Machine-learning estimates, not calculations

SrRuO3(010) (Pnma)/Ru(10-11) (P63/mmc) interface
functional: ML-r2SCAN+rVV10
work of separation W_sep: 3.38 J m⁻²

Pd7Se4(010) (P21212)/Hf3Si2(100) (P4/mbm) interface
functional: ML-r2SCAN+rVV10
work of separation W_sep: 4.04 J m⁻²

Ni(111) (Fm-3m)/Hf2N2S(0001) (P-3m1) interface
functional: ML-r2SCAN+rVV10
remark: this method failed a lab check: work of separation
work of separation W_sep: 2.4 J m⁻²

ZrMo2(100) (Fd-3m)/MgGeN2(010) (Pna21) interface
functional: ML-r2SCAN+rVV10
remark: this method failed a lab check: work of separation
work of separation W_sep: 3.32 J m⁻²

I41/amd WB(001) on Im-3m Li(100)
functional: ML-r2SCAN+rVV10
work of separation W_sep: 2.18 J m⁻²

P-421c Pd4S(001) on Fm-3m Ca(110)
functional: ML-r2SCAN+rVV10
work of separation W_sep: 3.36 J m⁻²

Nb3Sn(100) (Pm-3n)/GaN(110) (F-43m) interface
functional: ML-r2SCAN+rVV10
remark: this method failed a lab check: work of separation
work of separation W_sep: 2.62 J m⁻²

Y4C5(100) (Pbam)/CrSb(10-10) (P63/mmc) interface
functional: ML-r2SCAN+rVV10
work of separation W_sep: 1.24 J m⁻²

Ni3Ge(100) (Pm-3m)/ZrO2(100) (P42/nmc) interface
functional: ML-r2SCAN+rVV10
remark: this method failed a lab check: work of separation
work of separation W_sep: 1.91 J m⁻²

NbPd3(101) (I4/mmm)/Ra(110) (Im-3m) interface
functional: ML-r2SCAN+rVV10
work of separation W_sep: 2.36 J m⁻²

TiO2(101) (I41/amd)/TlF(001) (Pbcm) interface
functional: ML-r2SCAN+rVV10
work of separation W_sep: 0.6 J m⁻²

TaN(100) (Fm-3m)/SrHCl(001) (P4/nmm) interface
functional: ML-r2SCAN+rVV10
remark: this method failed a lab check: work of separation
work of separation W_sep: 0.35 J m⁻²